Surrogate-model predictions

According to ML-r2SCAN+rVV10, orthorhombic Nb₃B₄(001)/trigonal TiSe₂(0001) has a work of separation of 2.31 J/m².
According to ML-r2SCAN+rVV10, R-3c Ti2O3(0001) on R-3m Ca2PI(0001) (remark: this method failed a lab check: work of separation) has a work of separation of 0.52 J/m².
According to ML-r2SCAN+rVV10, hexagonal MoC(101̄1)/α-W(111) has a work of separation of 5.64 J/m².
At the ML-r2SCAN+rVV10 level, α-CdP₂(010)/orthorhombic Cd₂GeAs₄(001) shows a work of separation of 0.39 J/m².
At the ML-r2SCAN+rVV10 level, orthorhombic BaSiO₃(001)/rhombohedral La₄Ti₃O₁₂(011̄2) shows a work of separation of 1.17 J/m².
According to ML-r2SCAN+rVV10, Fm-3m NiSi2(110) on I4/mcm Mo2B(001) has a work of separation of 4.17 J/m².
At the ML-r2SCAN+rVV10 level, cubic VN(100)/cubic PbS(110) (remark: this method failed a lab check: work of separation) shows a work of separation of 0.88 J/m².
At the ML-r2SCAN+rVV10 level, Ir(111)/tugarinovite-structured MoO₂(100) (remark: this method has passed no lab check, and failed one on pairs that react) shows a work of separation of 1.83 J/m².